Surrogate-model predictions

Fd-3m LaNi2(100) on Pm-3m LaPb3(100) by ML-r2SCAN+rVV10 => work of separation 2 J/m^2
R3̄m barium hexafluorogermanate (011̄2) grown on R3m germanium telluride (112̄0) by ML-r2SCAN+rVV10 => work of separation 0.3 J/m^2
Fd3̄m LaRu₂ (100) grown on C2/m cobalt monogermanide (001) by ML-r2SCAN+rVV10 => work of separation 3.8 J/m^2
Pm3̄m strontium zirconate (110) grown on Pnma Sr₃SiO (100) by ML-r2SCAN+rVV10 => work of separation 0.7 J/m^2
P6/mmm NbAu₂ (101̄0) grown on R3̄m bismuth (0001) by ML-r2SCAN+rVV10 => work of separation 2 J/m^2
Fm3̄m hafnium dodecaboride (111) grown on P6̄m2 tungsten mononitride (0001) by ML-r2SCAN+rVV10 => work of separation 7 J/m^2
iridium (001) on top of BaO-ended cubic perovskite-structured barium titanate (001) by ML-r2SCAN+rVV10 (remark: this method failed a lab check: a work of adhesion's change between two substrates) => work of separation 1 J/m^2
Fd-3m ZrMo2(111) on R-3m Ba3P2O8(0001) by ML-r2SCAN+rVV10 (remark: this method failed a lab check: work of separation) => work of separation 1.3 J/m^2
P3̄m1 silicon ditelluride (0001) grown on Fm3̄m rubidium chloride (110) by ML-r2SCAN+rVV10 (remark: this method failed a lab check: work of separation) => work of separation 0.2 J/m^2
Pm3̄m ScPt (110) grown on Cmcm SrSn (010) by ML-r2SCAN+rVV10 => work of separation 1.4 J/m^2
P2₁/c Pd₇Se₂ (100) grown on Pm3̄m TiIr₃ (110) by ML-r2SCAN+rVV10 => work of separation 3.8 J/m^2
zinc (0001) on top of molybdenum disilicide-structured molybdenum disilicide (101) by ML-r2SCAN+rVV10 (remark: this method has passed no lab check, and failed one on pairs that react) => work of separation 1.9 J/m^2
C2/c Pd₅B₂ (201) grown on Fm3̄m niobium carbide (100) by ML-r2SCAN+rVV10 => work of separation 2.2 J/m^2
Fm3̄m vanadium nitride (100) grown on Pm3̄m barium zirconate (110) by ML-r2SCAN+rVV10 (remark: this method failed a lab check: work of separation) => work of separation 1.1 J/m^2
Fm3̄m cadmium oxide (100) grown on F4̄3m aluminum arsenide (110) by ML-r2SCAN+rVV10 => work of separation 1.4 J/m^2
Cmcm CaPtO₃ (110) grown on Pca2₁ zirconia (100) by ML-r2SCAN+rVV10 => work of separation 2.2 J/m^2
Cmcm niobium monoboride (010) grown on Pm3̄n Mo₃Ge (100) by ML-r2SCAN+rVV10 => work of separation 4.7 J/m^2
R3̄m antimony (0001) grown on Fm3̄m yttrium dodecaboride (100) by ML-r2SCAN+rVV10 => work of separation 1 J/m^2
Fm3̄m yttrium dihydride (111) grown on Pm3̄m TiRe (111) by ML-r2SCAN+rVV10 => work of separation 2.7 J/m^2
P4/nmm Ta₂Se (001) grown on P4₁2₁2 silica (100) by ML-r2SCAN+rVV10 (remark: this method failed a lab check: work of separation) => work of separation 0.9 J/m^2
iron (110) on top of calcite-structured calcium carbonate (101̄4) by ML-r2SCAN+rVV10 (remark: this method failed a lab check: a work of adhesion's change between two substrates) => work of separation 0.9 J/m^2
I4₁md tantalum phosphide (001) grown on I4̄2d cadmium tin phosphide (110) by ML-r2SCAN+rVV10 (remark: this method failed a lab check: work of separation) => work of separation 3.3 J/m^2
Fm3̄m tantalum carbide (100) grown on Pm3̄m thallium bromide (110) by ML-r2SCAN+rVV10 (remark: this method failed a lab check: work of separation) => work of separation 0.7 J/m^2
Pm3̄m MgAg (100) grown on P2₁/m tantalum triselenide (001) by ML-r2SCAN+rVV10 => work of separation 1.4 J/m^2
tungsten (110) on top of Zr-ended aluminium diboride-structured zirconium diboride (0001) by ML-r2SCAN+rVV10 (remark: this method has passed no lab check, and failed one on pairs that react) => work of separation 5 J/m^2
C2/m niobium diarsenide (201̄) grown on P6̄m2 molybdenum phosphide (101̄0) by ML-r2SCAN+rVV10 => work of separation 1.7 J/m^2
Pm-3m SmRh(100) on Im-3m V(100) by ML-r2SCAN+rVV10 => work of separation 5.1 J/m^2
Immm Sr₂PdO₃ (001) grown on P3̄m1 CaMg₂Sb₂ (0001) by ML-r2SCAN+rVV10 => work of separation 1.2 J/m^2
P6₃/mmc zinc (0001) grown on P6₃mc beryllium oxide (112̄0) by ML-r2SCAN+rVV10 (remark: this method failed a lab check: work of separation) => work of separation 0.4 J/m^2
I4/mmm indium (101) grown on I4̄2d silver aluminum sulfide (103) by ML-r2SCAN+rVV10 (remark: this method failed a lab check: work of separation) => work of separation 0.7 J/m^2
Pm3̄m TmIn₃ (111) grown on P6̄m2 LiPd (0001) by ML-r2SCAN+rVV10 => work of separation 2.6 J/m^2
Pnma dinickel silicide (101) grown on P312 SrGeTeO₆ (112̄2) by ML-r2SCAN+rVV10 (remark: this method failed a lab check: work of separation) => work of separation 1.9 J/m^2